compound & symmetry & functional & result \\
\hline
Nb$_{9}$O$_{25}$V & I-4 & ML-r²SCAN & m$_{h}$ 5.3 m_e \\
Ag$_{2}$HgS$_{4}$Si & P2$_{1}$/m & ML-r²SCAN, averaged at 300 K, over all directions & avg. m$_{h}$* 1.06 m_e \\
Cd$_{3}$Cu$_{2}$NiO$_{16}$P$_{4}$ & P2$_{1}$ & ML-r²SCAN+U & m$_{h}$ 9.2 m_e \\
As$_{5}$Ba$_{7}$ISr & P3m1 & ML-HSE06 with spin-orbit coupling where it matters, averaged at 300 K, over all directions & ⟨m$_{h}$*⟩ (HSE06) 0.92 m_e \\